Formula; Method; Remark; n-SBH [eV]
P-6m2 WN(10-10) on Pmc21 ScAlN2(010) [wurtzite (10-10)]; ML-r2SCAN+rVV10 with HSE06 band edges; this method failed a lab check; 2.09
P6/mmm YSi2(11-20) on R-3m B6P(10-11); ML-r2SCAN+rVV10 with HSE06 band edges; this method failed a lab check; 1.42
Cmcm CrB (021) on a F-43m InP (110) substrate; ML-r2SCAN+rVV10 with HSE06 band edges; this method failed a lab check; 0.26
Pa-3 PdAs2(100) on P-62m CaAgP(10-10); ML-r2SCAN+rVV10 with HSE06 band edges; this method failed a lab check; 0.19
I4/mmm HfH2(101) on I-42d ZnSnAs2(110); ML-r2SCAN+rVV10 with HSE06 band edges; this method failed a lab check; 0.05
Pm-3m SrMg (100) on a R-3m Sb2Te3 (0001) substrate; ML-r2SCAN+rVV10 with HSE06 band edges; this method failed a lab check; -0.18
P-6m2 TaN (10-10) on a C2/c YNbO4 (22-1) substrate; ML-r2SCAN+rVV10 with HSE06 band edges; this method failed a lab check; 1.89
I4/mcm CuAl2 (110) on a P-31m Li2ZrF6 (10-10) substrate; ML-r2SCAN+rVV10 with HSE06 band edges; this method failed a lab check; 1.67
P6_3/mmc Ru (10-10) on a R-3m CaCN2 (01-12) substrate; ML-r2SCAN+rVV10 with HSE06 band edges; this method failed a lab check; 2.37
P63/mmc Re(10-10) on I-42m Cu2HgSiTe4(001); ML-r2SCAN+rVV10 with HSE06 band edges; this method failed a lab check; 0.43
Fm-3m HfN (100) on an Ia-3 AgSbF6 (110) substrate; ML-r2SCAN+rVV10 with HSE06 band edges; this method failed a lab check; 0.19
P6/mmm NbAu2(10-10) on P21/m HfSe3(001); ML-r2SCAN+rVV10 with HSE06 band edges; this method failed a lab check; 0.03
I4/mmm WSi2 (001) on a P6_3mc ZnS (10-10) [4H polytype] substrate; ML-r2SCAN+rVV10 with HSE06 band edges; this method failed a lab check; 1.49
I4/m Zr5Te4(100) on Pm-3m SrTiO3(100), fit 4; ML-r2SCAN+rVV10 with HSE06 band edges; this method failed a lab check; 0.16
P63/mmc Ti(10-10) on P-3m1 AgScSe2(10-10); ML-r2SCAN+rVV10 with HSE06 band edges; this method failed a lab check; 0.44
Fm-3m TiN(100) on Pnnm InS(100); ML-r2SCAN+rVV10 with HSE06 band edges; this method failed a lab check; 0.03
Pm-3m LaMg (100) on a F-43m ZnSe (110) substrate; ML-r2SCAN+rVV10 with HSE06 band edges; this method failed a lab check; 0.58
Cmcm YGe (111) on an I-42d SiO2 (100) substrate; ML-r2SCAN+rVV10 with HSE06 band edges; this method failed a lab check; 2.70
P6_3/mmc Hf (10-10) on a Pnma Sr3SiO (010) substrate; ML-r2SCAN+rVV10 with HSE06 band edges; this method failed a lab check; 0.61
Fm-3m VN(100) on P6222 CrSi2(10-10); ML-r2SCAN+rVV10 with HSE06 band edges; this method failed a lab check; 1.12
R-3m Bi4Se3 (0001) on a R3c BiFeO3 (11-20) substrate; ML-r2SCAN+rVV10 with HSE06 band edges; this method failed a lab check; 0.96
P-31m Ta2N (10-10) on a P2_1 HfZrO4 (001) [ferroelectric hafnia (100)] substrate; ML-r2SCAN+rVV10 with HSE06 band edges; this method failed a lab check; 1.50
R3m NiS(02-21) on Pnma BaCl2(100); ML-r2SCAN+rVV10 with HSE06 band edges; this method failed a lab check; 3.12
Pm-3m CuAu3(111) on Pnma GeSe(100); ML-r2SCAN+rVV10 with HSE06 band edges; this method failed a lab check; 0.75